## BaSiF6 in R-3
ML-r2SCAN shifted to the HSE06 gap results
refractive index n (λ = 589 nm): 1.48

## MoNF3 in Cm
ML-r2SCAN+rVV10 shifted to the HSE06 gap results
refractive index n (λ = 589 nm): 1.98

## Rb3SbTeOs2O11 in P-3m1
ML-r2SCAN shifted to the HSE06 gap results
refractive index n (λ = 589 nm): 2.48

## ZnK2RbCl5 in Pnma
ML-r2SCAN+rVV10 shifted to the HSE06 gap results
refractive index n (λ = 589 nm): 1.64

## Fe2ThV3P6O24 in P1
ML-r2SCAN+U shifted to the HSE06 gap results
refractive index n (λ = 589 nm): 1.82

## AsOF3 in P212121
ML-r2SCAN+rVV10 shifted to the HSE06 gap results
refractive index n (λ = 589 nm): 1.55

## InNaO2 in I41/amd
ML-r2SCAN shifted to the HSE06 gap results
refractive index n (λ = 589 nm): 1.91

## ZnCoO(PO4) in Cc
ML-r2SCAN+U shifted to the HSE06 gap results
refractive index n (λ = 589 nm): 2.18

## C4H6Br2O6 in P-1
ML-r2SCAN+rVV10 shifted to the HSE06 gap results
refractive index n (λ = 589 nm): 1.70

## Bi2Rb7KBr14 in P21
ML-r2SCAN+rVV10 shifted to the HSE06 gap results
refractive index n (λ = 589 nm): 1.89

## Lu3Ba3TeO13 in P21/c
ML-r2SCAN shifted to the HSE06 gap results
refractive index n (λ = 589 nm): 2.00

## TaTeI in R3m
ML-r2SCAN+rVV10 shifted to the HSE06 gap results
refractive index n (λ = 589 nm): 3.35

## AgLa5S8 in I-4
ML-r2SCAN+rVV10 shifted to the HSE06 gap results
refractive index n (λ = 589 nm): 2.85

## Bi3CeK4O8 in R-3m
ML-r2SCAN+rVV10 shifted to the HSE06 gap results
refractive index n (λ = 589 nm): 2.09

## NiCo6MnF24 in C2/c
ML-r2SCAN+U shifted to the HSE06 gap results
refractive index n (λ = 589 nm): 1.78

## C10H14CuN4O12 in P-1
ML-r2SCAN+rVV10 shifted to the HSE06 gap results
refractive index n (λ = 589 nm): 1.69

## Al2InP2O7 in P1
ML-r2SCAN shifted to the HSE06 gap results
refractive index n (λ = 589 nm): 1.81

## Ca3Cd(O2)4 in R-3
ML-r2SCAN shifted to the HSE06 gap results
refractive index n (λ = 589 nm): 1.82

## YKFr2Cl6 in Fm-3m
ML-r2SCAN+rVV10 shifted to the HSE06 gap results
refractive index n (λ = 589 nm): 1.68

## TaTlB2O6 in Pna21
ML-r2SCAN shifted to the HSE06 gap results
refractive index n (λ = 589 nm): 1.92

## InCoRbF6 in C2/c
ML-r2SCAN+U shifted to the HSE06 gap results
refractive index n (λ = 589 nm): 1.44

## In4TlS5Br in Pmn21
ML-r2SCAN+rVV10 shifted to the HSE06 gap results
refractive index n (λ = 589 nm): 2.83

## ZnMgS2 in I-42d
ML-r2SCAN+rVV10 shifted to the HSE06 gap results
refractive index n (λ = 589 nm): 2.20

## KMgFeP2O8 in P21/c
ML-r2SCAN+U shifted to the HSE06 gap results
refractive index n (λ = 589 nm): 1.71

## FrGdS2 in R-3m
ML-r2SCAN+rVV10 shifted to the HSE06 gap results
refractive index n (λ = 589 nm): 2.33

## NpSr3B26N26 in Pbca
ML-r2SCAN shifted to the HSE06 gap results
refractive index n (λ = 589 nm): 1.95

## MgTlIO6 in P312
ML-r2SCAN shifted to the HSE06 gap results
refractive index n (λ = 589 nm): 2.19

## Li3AgMo2S8 in C2/m
ML-r2SCAN+rVV10 shifted to the HSE06 gap results
refractive index n (λ = 589 nm): 3.37

## TlSeH in I4/m
ML-r2SCAN+rVV10 shifted to the HSE06 gap results
refractive index n (λ = 589 nm): 3.30

## NaPbKCl6 in P-42m
ML-r2SCAN+rVV10 shifted to the HSE06 gap results
refractive index n (λ = 589 nm): 1.84

## LiTlMgBr6 in P42nm
ML-r2SCAN shifted to the HSE06 gap results
refractive index n (λ = 589 nm): 2.21

## Cs3NiO2 in Pnnm
ML-r2SCAN+rVV10 shifted to the HSE06 gap results
refractive index n (λ = 589 nm): 1.92